These calculated values have been blurred a little, so none is exact

Within approximate HSE, a nearest-neighbor Al_Si–v_Si pair in Si (silicon) (remark: the host may rearrange around v_Si(-2)) is found to have a binding energy (> 0 is attractive) for EF at the CBM of 1.06 eV.

A substitutional boron impurity at the carbon site next to a substitutional vanadium impurity at the silicon site in 4H-silicon carbide was studied in approximate HSE, where its binding energy (> 0 is attractive) for B_C (q = -1) + vanadium_Si (q = -1) -> (B_C–vanadium_Si) (q = -2) equals -0.98 eV.

Within approximate HSE, a nearest-neighbor Ba_Hf–Ti_Hf pair in baddeleyite-type hafnium oxide is found to have a binding energy (> 0 is attractive) for Ba_Hf (q = -2) + Ti_Hf (q = 0) -> (Ba_Hf–Ti_Hf) (q = -2) of 0.93 eV.

Within approximate HSE, a nearest-neighbor Be_Al–Ca_Al pair in AlN (aluminum nitride) is found to have a binding energy (> 0 is attractive) for EF at the CBM of -0.22 eV.

Within approximate HSE, F on O's site next to a vacancy of Ge in rutile GeO2 [P42/mnm] (remark: F_O–v_Ge can rearrange into a lower defect; v_Ge(-4) may not be converged; v_Ge can rearrange into a lower defect) is found to have a binding energy (> 0 is attractive) for F_O (q = +1) + v_Ge (q = -4) -> (F_O–v_Ge) (q = -3) of 2.9 eV.

A nearest-neighbor O_N–v_N pair in Si2N2O (disilicon dinitride oxide) [#36] was studied in approximate HSE (remark: v_N can rearrange into a lower defect), where its binding energy (> 0 is attractive) for O_N (q = +1) + v_N (q = +1) -> (O_N–v_N) (q = +2) equals -0.43 eV.

Within approximate HSE, Mg on Ga's site next to interstitial H in wurtzite GaN [P63mc] is found to have a binding energy (> 0 is attractive) for neutral pair from neutral constituents of 4.33 eV.

A nearest-neighbor Nb_Zr–Sr_Zr pair in baddeleyite (zirconia) was studied in approximate HSE (remark: the host may rearrange around Sr_Zr(0)), where its binding energy (> 0 is attractive) for neutral pair from neutral constituents equals 2.55 eV.

As on Ge's site next to interstitial O in diamond-cubic Ge [Fd-3m] was studied in approximate HSE, where its binding energy (> 0 is attractive) for EF at the VBM equals 0.04 eV.